Surrogate-model predictions

bixbyite yttrium oxide, As–vacancy pair moving on the Y sublattice, q=-1 | estimated HSE06 hybrid DFT | migration barrier 2.84 eV
bixbyite scandium oxide, migration of the Ge interstitial, q=0 | estimated r2SCAN meta-GGA | migration barrier 1.05 eV
wurtzite gallium nitride (space group P6₃mc, no. 186), nearest-neighbor Sn_Ga–Ti_Ga pair | estimated HSE06 hybrid DFT (remark: shallow levels aren't counted) | (2+/+) level relative to the valence band maximum 2.39 eV
tetragonal germanium dioxide, nearest-neighbor S_O–Te_O pair | ML-estimated HSE06 hybrid DFT | complex binding energy for S_O⁰ + Te_O⁺ ⇌ (S_O-Te_O)⁺ (positive if bound) 0.8 eV
4H-silicon carbide (space group P6₃mc, no. 186), nearest-neighbor Pt_C–Si_C pair | ML-predicted HSE06 hybrid DFT (remark: shallow levels aren't counted) | (2+/+) level relative to the valence band maximum 0.93 eV
monoclinic hafnium oxide (space group P2₁/c, no. 14), nearest-neighbor Lu_Hf–N_O pair | ML-predicted HSE06 hybrid DFT (remark: shallow levels aren't counted) | (2+/+) level relative to the valence band maximum 1.53 eV
disilicon dinitride oxide (Si₂N₂O) (space group Cmc2₁, no. 36), nearest-neighbor F_O–O_N pair | surrogate HSE06 hybrid DFT (remark: shallow levels aren't counted) | (0/2−) level's depth below the conduction band minimum 1.34 eV
β-Si3N4 (space group P63/m), Be on Si's site next to C on Si's site | ML-HSE06 hybrid DFT | complex binding energy for Be_Si²⁻ + C_Si⁰ ⇌ (Be_Si-C_Si)²⁻ (positive if bound) 0.32 eV
α-alumina (space group R-3c, no. 167), nearest-neighbor Be_Al–Ti_Al pair | surrogate HSE06 hybrid DFT | complex binding energy for Be_Al⁰ + Ti_Al⁺ ⇌ (Be_Al-Ti_Al)⁺ (positive if bound) 0.29 eV
zincite (zinc oxide), nearest-neighbor Ba_Zn–Znᵢ pair | ML-predicted HSE06 hybrid DFT | complex binding energy for neutral defects (positive if bound) 0.39 eV
zinc-blende ZnSe (space group F-43m, no. 216), nearest-neighbor Ga_Zn–Ga_Zn pair | estimated HSE06 hybrid DFT | complex binding energy for Ga_Zn⁻ + Ga_Zn⁺ ⇌ (Ga_Zn-Ga_Zn)⁰ (positive if bound) 0.6 eV
zinc-blende gallium antimonide, nearest-neighbor Lu_Ga–Nᵢ pair | ML-HSE06 hybrid DFT (remark: shallow levels aren't counted) | (+/−) level relative to the valence band maximum 0.16 eV
β-gallium oxide, nearest-neighbor Ni_Ga–Y_Ga pair | estimated HSE06 hybrid DFT | complex binding energy for Ni_Ga⁺ + Y_Ga⁰ ⇌ (Ni_Ga-Y_Ga)⁺ (positive if bound) 0.09 eV
zircon-type hafnium silicate, nearest-neighbor V_O–Cᵢ pair | ML-predicted HSE06 hybrid DFT | complex binding energy for V_O⁰ + Cᵢ⁺ ⇌ (V_O-Cᵢ)⁺ (positive if bound) 2.81 eV
rock-salt titanium carbide, Na–vacancy pair moving on the Ti sublattice | ML-estimated r2SCAN meta-GGA | migration barrier 4.6 eV
anatase (titanium dioxide), nearest-neighbor Sb_Ti–V_Ti pair | surrogate HSE06 hybrid DFT | complex binding energy for neutral defects (positive if bound) 1.97 eV